Predictions of a model fitted to DFT (not first-principles results):

With ML-r²SCAN, we obtain for a neutral oxygen vacancy in Zr9SnO20 (No. 12) (under oxygen-rich conditions) a formation energy without structural relaxation of 5.4 eV.

With ML-r²SCAN, we obtain for a neutral magnesium vacancy in MgScInNi3 (No. 221) (under magnesium-rich conditions) a formation energy without structural relaxation of 2.16 eV.